# Neural-network predictions for possibly hypothetical materials (not first-principles results)

We ran ML-DFT-r2SCAN on the (113) surface of tetragonal ErTaIr₆ (space group P4/mmm) and found that its work function is 4.42 eV.
We ran ML-DFT-r2SCAN on the (10-10) surface of trigonal MnRhSbO₆ (space group P-3m1) and found that its work function is 6.14 eV.
We ran ML-DFT-r2SCAN on the (211) surface of tetragonal LaCu₂In₂ (space group I4/mmm) and found that its work function is 3.73 eV.
We ran ML-DFT-r2SCAN on the (321) surface of cubic Sr₃MnAg₂Rh (space group Pm-3m) and found that its work function is 2.61 eV.
We ran ML-DFT-r2SCAN on the (110) surface of tetragonal Ni₅Al₃ (space group I4/mcm) and found that its work function is 4.66 eV.
When the (110) surface of cubic NbCoRhCu (space group F-43m) is calculated with ML-DFT-r2SCAN, the work function is 4.57 eV.
When the (001) surface of monoclinic Y₄ZnSe₂S (space group P2/m) is calculated with ML-r²SCAN+rVV10, the work function is 3.88 eV.
When the (10-3) surface of monoclinic Mo₆FeRh₃N₂ (space group P2₁) is calculated with ML-DFT-r2SCAN, the work function is 4.35 eV.
We ran ML-DFT-r2SCAN on the (100) surface of orthorhombic Sr₃₄Cu₇AgPd₂₄ (space group Pmm2) and found that its work function is 2.65 eV.
When the (001) surface of tetragonal MgNi₂As₂ (space group I4/mmm) is calculated with ML-DFT-r2SCAN, the work function is 3.66 eV.
We ran ML-DFT-r2SCAN on the (110) surface of Th2Au3Al4Ge2 (space group Cmmm) and found that its work function is 4.01 eV.
We ran ML-DFT-PBEsol on the (100) surface of Pd9Te8 (space group Fm-3m) and found that its work function is 4.85 eV.